Estimates, from a fitted model

# ML-estimated Debye temperature θ_D [K]
RbSmS 168
LaIrGa₄Re₂ 281
Nb1.51Mn1.49 433
Sr₁₂Ho₂As₇ 224
Eu5Al17Fe4Si6 397
Hf₀.₁₆Zr₀.₈₄ 261
Ce₅AgPb₃ 146
CsCeS₄ 199
SrIn₃ 191
LaGa₂Ni₂ 228
IrMgS₃ 318
TiO0.2Se1.8 234
Sb₀.₂₃As₁.₇₇ 257
Sm₃Si₄Co₄ [Immm, no. 71] 405
Ni₄Sb₉.₃₈Sn₂.₆₂ 238
Ba0.9Sr0.1Pb3 130
NiSb₃ 239
Ga₆As 268
NdPdMo₂S₈ 249
AlPSe₃ 207
Ni₂Cu₃Ir 354
NaBiSb₄O₁₂ 439
Te₀.₈S₀.₂O₂ 253
Tm₂Hg₅ 163